Estimates, from a fitted model

compound | ML-estimated band gap [electron volts]
BiSb2S4: 1.34
Li2Cd0.94Zn0.06SnS4: 2.90
LaTa3Br6: 1.53
tetragonal LiCa2Nb3O10 (P4/mmm): 3.63
ordered Cs0.5Rb0.5Cl: 8.11
TbGaTe3: 0.74
SbMn(GeO3)2: 2.93
EuCuBaO3: 2.32